Learned estimates of DFT results for possibly hypothetical materials (not simulated directly).

[ML-DFT-r2SCAN] Ru2Be2Zn (P4/mbm): E_coh per atom = 4.50 eV atom⁻¹
[ML-DFT-r2SCAN] NiAl2O2(PO4) (C2/c): E_coh per atom = 5.76 eV atom⁻¹
[ML-DFT-r2SCAN] YPd4Al3 (R-3m): E_coh per atom = 4.84 eV atom⁻¹
[ML-DFT-r2SCAN] V2NiC2 (P4/mbm): E_coh per atom = 6.13 eV atom⁻¹
[ML-r²SCAN+rVV10] Y4ZrN5 (Pmma): E_coh per atom = 6.78 eV atom⁻¹
[ML-DFT-r2SCAN] Ca16NiTi15O48 (R3): E_coh per atom = 6.39 eV atom⁻¹
[ML-r²SCAN+rVV10] Al5Ga5Sn2Ge3Te5 (Ima2): E_coh per atom = 3.56 eV atom⁻¹
[ML-DFT-r2SCAN] Ba2Ge2Si (P21/m): E_coh per atom = 3.89 eV atom⁻¹
[ML-DFT-r2SCAN] Hf2SnN (R3m): E_coh per atom = 6.34 eV atom⁻¹
[ML-DFT-r2SCAN] Sr2Pt3Ag5 (Cmc21): E_coh per atom = 3.83 eV atom⁻¹
[ML-r²SCAN+rVV10] Tl3InS2 (P3m1): E_coh per atom = 3.04 eV atom⁻¹
[ML-DFT-r2SCAN] IrRuS4 (P21/c): E_coh per atom = 4.76 eV atom⁻¹
[ML-DFT-r2SCAN] SrAlCa6 (Fm-3m): E_coh per atom = 2.23 eV atom⁻¹
[ML-DFT-r2SCAN] SrPt4Ge2 (P21/c): E_coh per atom = 5.33 eV atom⁻¹
[ML-DFT-r2SCAN] ZnOBr2 (R3m): E_coh per atom = 2.52 eV atom⁻¹
[ML-DFT-r2SCAN] CaBi2F11 (Ibam): E_coh per atom = 3.65 eV atom⁻¹
[ML-DFT-r2SCAN] CoNi7Pd13Cu4Au3 (P4mm): E_coh per atom = 4.21 eV atom⁻¹
[ML-r²SCAN+rVV10] La8MgSiTe10S4 (C2/m): E_coh per atom = 5.06 eV atom⁻¹
[ML-DFT-r2SCAN] Y2IrAl8 (P4/mmm): E_coh per atom = 4.57 eV atom⁻¹
[ML-DFT-r2SCAN] Gd2MgZrNb2O11 (R3m): E_coh per atom = 6.86 eV atom⁻¹
[ML-DFT-r2SCAN] ordered Zr0.5Ti0.5Co (P4/mmm): E_coh per atom = 5.30 eV atom⁻¹
[ML-DFT-r2SCAN] Hf7MgFeNi8Ru7 (Pmm2): E_coh per atom = 5.99 eV atom⁻¹
[ML-DFT-r2SCAN] ScCe3Ca2N6 (C2/m): E_coh per atom = 5.70 eV atom⁻¹
[ML-r²SCAN+rVV10] C8H16AgBrN2 (C2221): E_coh per atom = 4.20 eV atom⁻¹